Estimates, from a fitted model

-- ML-estimated Debye temperature of BeSnAs$_{2}$ [I$\bar{4}$2d] is 340 K
-- ML-estimated Debye temperature of V$_{3}$Rh$_{0.01}$Au$_{0.99}$ [Pm$\bar{3}$n] is 350 K
-- ML-estimated Debye temperature of Zn$_{0.63}$Ni$_{0.37}$O is 545 K